Estimates for ideal, clean interfaces

{"compound": "ZrRh₃(110) (Pm3̄m) on a MgCu₂(110) (Fd3̄m) substrate", "method": "estimated r2SCAN+rVV10", "interfacial work of separation [J/m^2]": 4.15}
{"compound": "C2/m TiO(20-1) on C2/m CuAl(001)", "method": "estimated r2SCAN+rVV10", "interfacial work of separation [J/m^2]": 2.89}
{"compound": "R-3c Al2O3(0001) on P63/mmc K3As(0001)", "method": "estimated r2SCAN+rVV10", "interfacial work of separation [J/m^2]": 1.21}
{"compound": "Hf₃AlN(001) (Cmcm) on a TiAl(001) (P4/mmm) substrate", "method": "estimated r2SCAN+rVV10", "interfacial work of separation [J/m^2]": 4.09}
{"compound": "NbN(101̄0) (P6̄m2) on a Sr(101̄1) (P6₃/mmc) substrate", "method": "estimated r2SCAN+rVV10", "interfacial work of separation [J/m^2]": 2.1}
{"compound": "LaSb(100) (Fm3̄m) on a GaP(110) (F4̄3m) substrate", "method": "estimated r2SCAN+rVV10", "remark": "this method failed a lab check: work of separation", "interfacial work of separation [J/m^2]": 0.72}
{"compound": "Ni₃C(011̄2) (R3̄c) on a PdCu₃(110) (Pm3̄m) substrate", "method": "estimated r2SCAN+rVV10", "interfacial work of separation [J/m^2]": 3.9}
{"compound": "P63/mmc Lu(10-10) on P63/mmc La(0001)", "method": "estimated r2SCAN+rVV10", "interfacial work of separation [J/m^2]": 2.14}
{"compound": "I4/mcm Mo5Si3(110) on Pm-3m CoAl(110)", "method": "estimated r2SCAN+rVV10", "interfacial work of separation [J/m^2]": 3.98}
{"compound": "SrGeTeO₆(0001) (P312) on a K₂Te(111) (Fm3̄m) substrate", "method": "estimated r2SCAN+rVV10", "interfacial work of separation [J/m^2]": 1.03}
{"compound": "Hf₅Ge₃(101̄1) (P6₃/mcm) on a Ni₂Ge(101) (Pnma) substrate", "method": "estimated r2SCAN+rVV10", "interfacial work of separation [J/m^2]": 3.64}
{"compound": "CuAu(110) (P4/mmm) on a GaAs(111)A (F4̄3m) substrate", "method": "estimated r2SCAN+rVV10", "remark": "this method failed a lab check: work of separation", "interfacial work of separation [J/m^2]": 1.47}
{"compound": "Mg₂SiO₄(100) (Pnma) on a CuRhO₂(011̄2) (R3̄m) substrate", "method": "estimated r2SCAN+rVV10", "interfacial work of separation [J/m^2]": 1.55}
{"compound": "MnIr(110) (P4/mmm) on a ZrRu(100) (Pm3̄m) substrate", "method": "estimated r2SCAN+rVV10", "interfacial work of separation [J/m^2]": 4.65}
{"compound": "CaZn₂P₂(0001) (P3̄m1) on a SrMg₂As₂(0001) (P3̄m1) substrate", "method": "estimated r2SCAN+rVV10", "interfacial work of separation [J/m^2]": 1.02}
{"compound": "NbIr₃(100) (Pm3̄m) on a Cu₂HgGeS₄(110) (I4̄2m) substrate", "method": "estimated r2SCAN+rVV10", "remark": "this method failed a lab check: work of separation", "interfacial work of separation [J/m^2]": 2.88}
{"compound": "BaMoO₃(100) (Pm3̄m) on a V₂B₃(010) (Cmcm) substrate", "method": "estimated r2SCAN+rVV10", "interfacial work of separation [J/m^2]": 3.88}
{"compound": "GaSb(111)A (F4̄3m) on an InP(111)B (F4̄3m) substrate", "method": "estimated r2SCAN+rVV10", "interfacial work of separation [J/m^2]": 1.98}
{"compound": "P-6m2 MoP(10-11) on P63/mmc MnTe(10-12)", "method": "estimated r2SCAN+rVV10", "remark": "this method failed a lab check: work of separation", "interfacial work of separation [J/m^2]": 1.85}
{"compound": "P-4m2 AlInP2(112) [zincblende (110)] on I41/amd TiO2(112)", "method": "estimated r2SCAN+rVV10", "interfacial work of separation [J/m^2]": 0.54}
{"compound": "Pnma IrGe(011) on P63/mmc Nb2GaC(0001)", "method": "estimated r2SCAN+rVV10", "interfacial work of separation [J/m^2]": 4.24}
{"compound": "Zn(0001) on ZrO2(110) (polar orthorhombic hafnia structure)", "method": "estimated r2SCAN+rVV10", "remark": "this method failed a lab check: a work of adhesion's change between two substrates", "interfacial work of separation [J/m^2]": 0.96}
{"compound": "Fd-3m LaNi2(110) on Pm-3m Sc3InN(110)", "method": "estimated r2SCAN+rVV10", "interfacial work of separation [J/m^2]": 2.41}
{"compound": "Pb(111) on CaSnO3(001) (orthorhombic perovskite structure)", "method": "estimated r2SCAN+rVV10", "remark": "this method failed a lab check: a work of adhesion's change between two substrates", "interfacial work of separation [J/m^2]": 0.82}